Rough figures, taken from calculations and perturbed at random

Q: What does approximate HSE06 give for Ca on La's site next to a vacancy of O in rhombohedral LaAlO3 (R-3c)?
A: The (2+/+) defect level above the top of the valence band is -0.47 eV.

Task: estimate the approximate HSE06 result for a Nb dopant on a Zr site in monoclinic zirconium oxide.
Answer: (0/−) defect level above the top of the valence band 4.67 eV

Q: What does approximate HSE06 give for a N dopant on an O site complexed with a missing O atom in tetragonal zirconium orthosilicate (I4₁/amd, No. 141) (remark: N_O–v_O(+1) has rearranged away from the named sites)?
A: The (2+/+) defect level above the top of the valence band is 1.38 eV.

Q: What does approximate HSE06 give for a missing Te atom complexed with H in an interstitial position in cubic zinc telluride (F4̄3m, No. 216) (remark: the host may rearrange around v_Te–H_i(-1); v_Te–H_i can rearrange into a lower defect)?
A: The (+/−) defect level above the top of the valence band is 1.65 eV.